Approximate values from a learned model for real and hypothetical materials (not first-principles results)

Task: estimate the ML-r2SCAN result for monoclinic ZnAl2Se2S2 in Pm, #6.
Answer: hole mass 0.95 m_e

Task: estimate the ML-r²SCAN+rVV10 result for trigonal MgBeTe2 in P3, #143.
Answer: hole mass 0.70 m_e